Predictions of a model fitted to DFT for known or invented materials (not simulated directly).

We ran ML-r2SCAN meta-GGA on AuIn6Sn2 (I4/mmm) and found that its bare plasma frequency ω$_{pl}$ is 6.6 eV.
We ran ML-r2SCAN+rVV10 with HSE06 band edges on MoP$_2$(111)/ferroelectric orthorhombic HfO$_2$(100) (remark: this method failed a lab check) and found that its n-SBH is 1.9 eV.
We ran ML-r2SCAN+U on Bi$_2$Cu$_5$B$_4$O$_{14}$ (P-1, #2) and found that its m$_e$* is 14 m₀.
We ran ML-r2SCAN with HSE06 band edges on a vacant indium site (Va$_{In}$) in CaIn$_2$As$_2$ (R-3m, #166) (remark: further charges may be stable) and found that its (0/1-) charge transition level above the VBM is 0.0 eV.
We ran ML-r2SCAN with HSE06's shift on glassy (B$_2$O$_3$)$_{0.571}$(ZrO$_2$)$_{0.206}$(MgO)$_{0.206}$(P$_2$O$_5$)$_{0.016}$ (remark: a learned potential made the glass; this method failed a lab check) and found that its predicted Tauc band gap is 6.0 eV.
When the (1 1 1) facet of Fe$_6$Al$_8$Si$_3$Te$_8$ (P2/c, #13) is calculated with ML-r2SCAN meta-GGA, the work function φ is 4.6 eV.
When the amorphous HfO$_2$–Zr$_3$Ag interface is calculated with ML-r2SCAN meta-GGA (remark: a learned potential made the glass; this method failed a lab check), the eWF is 3.5 eV.
We ran ML-r2SCAN+rVV10 with HSE06 band edges on NiAl(110) bonded to PbWO$_4$(001) and found that its n-SBH is 1.3 eV.